Surrogate-model predictions

Task: estimate the ML-predicted r2SCAN+rVV10 result for Ca(111) on a GeO2(101) (rutile type) substrate (remark: this method failed a lab check: a work of adhesion's change between two substrates).
Answer: interfacial work of separation 3.83 J m⁻²

Q: What does ML-predicted r2SCAN+rVV10 give for Fm-3m Rh2P(110) on I-42d CuGaS2(101) (remark: this method failed a lab check: work of separation)?
A: The interfacial work of separation is 1.22 J m⁻².

Task: estimate the ML-predicted r2SCAN+rVV10 result for Sr3Sn2O7(100) on a Cu2ZnSnSe4(100) substrate.
Answer: interfacial work of separation 0.41 J m⁻²

Q: What does ML-predicted r2SCAN+rVV10 give for Pm-3m LaCd(100) on P-3m1 CaMg2Bi2(0001) (remark: this method failed a lab check: work of separation)?
A: The interfacial work of separation is 1.39 J m⁻².

Q: What does ML-predicted r2SCAN+rVV10 give for Pt3Si(11-1) on a SrCaGe(001) substrate (remark: this method failed a lab check: work of separation)?
A: The interfacial work of separation is 2.4 J m⁻².

Q: What does ML-predicted r2SCAN+rVV10 give for Cu2HgSiTe4(001) on a CaSe(100) substrate?
A: The interfacial work of separation is 0.62 J m⁻².

Q: What does ML-predicted r2SCAN+rVV10 give for LuRh2(110) on a Pd4Se(100) substrate?
A: The interfacial work of separation is 3.81 J m⁻².

Q: What does ML-predicted r2SCAN+rVV10 give for Ta4AlC3(0001) on a Cu2CdGeTe4(103) substrate (remark: this method failed a lab check: work of separation)?
A: The interfacial work of separation is 2.83 J m⁻².

Q: What does ML-predicted r2SCAN+rVV10 give for Sc(0001) on a fluorite-structured NiSi2(111) substrate (remark: this method has passed no lab check, and failed one on pairs that react)?
A: The interfacial work of separation is 3.45 J m⁻².

Task: estimate the ML-predicted r2SCAN+rVV10 result for I4/mmm Bi2O2Se(101) on R-3c FeBO3(10-14).
Answer: interfacial work of separation 0.61 J m⁻²

Q: What does ML-predicted r2SCAN+rVV10 give for Fd-3m NdPt2(110) on F-43m InSb(110) (remark: this method failed a lab check: work of separation)?
A: The interfacial work of separation is 1.88 J m⁻².

Task: estimate the ML-predicted r2SCAN+rVV10 result for Cu3TaTe4(110) on a ZnTe(100) substrate.
Answer: interfacial work of separation 0.52 J m⁻²

Q: What does ML-predicted r2SCAN+rVV10 give for Pt2Ge3(001) on a BaSe(100) substrate (remark: this method failed a lab check: work of separation)?
A: The interfacial work of separation is 0.72 J m⁻².

Q: What does ML-predicted r2SCAN+rVV10 give for TaO2(110) on a PrOCl(001) substrate (remark: this method failed a lab check: work of separation)?
A: The interfacial work of separation is 0.55 J m⁻².

Q: What does ML-predicted r2SCAN+rVV10 give for Pt(001) on a B-terminated CuAl2-structured Mo2B(001) substrate (remark: this method has passed no lab check, and failed one on pairs that react)?
A: The interfacial work of separation is 4.97 J m⁻².

Q: What does ML-predicted r2SCAN+rVV10 give for NbTe4(100) on an Ag2O(110) substrate (remark: this method failed a lab check: work of separation)?
A: The interfacial work of separation is 1.04 J m⁻².

Q: What does ML-predicted r2SCAN+rVV10 give for ZrNi3(0001) on a MnPS3(001) substrate (remark: this method failed a lab check: work of separation)?
A: The interfacial work of separation is 1.52 J m⁻².

Q: What does ML-predicted r2SCAN+rVV10 give for W(110) on a Sc-terminated aluminium diboride-structured ScB2(0001) substrate (remark: this method has passed no lab check, and failed one on pairs that react)?
A: The interfacial work of separation is 4.01 J m⁻².

Task: estimate the ML-predicted r2SCAN+rVV10 result for Pm-3m LaMg(110) on Im-3m Ta(110).
Answer: interfacial work of separation 2.61 J m⁻²

Q: What does ML-predicted r2SCAN+rVV10 give for Ag(110) on a VH2(111) substrate?
A: The interfacial work of separation is 1.55 J m⁻².

Task: estimate the ML-predicted r2SCAN+rVV10 result for C2/m TiO(201) on Fm-3m Al(100).
Answer: interfacial work of separation 2.05 J m⁻²

Task: estimate the ML-predicted r2SCAN+rVV10 result for Mo(111) on a Ti(10-10) substrate.
Answer: interfacial work of separation 5.4 J m⁻²

Task: estimate the ML-predicted r2SCAN+rVV10 result for Cu(111) on a Ti(10-10) substrate.
Answer: interfacial work of separation 3.8 J m⁻²

Task: estimate the ML-predicted r2SCAN+rVV10 result for Ir3Ge7(100) on a SrZnF4(001) substrate (remark: this method failed a lab check: work of separation).
Answer: interfacial work of separation 0.51 J m⁻²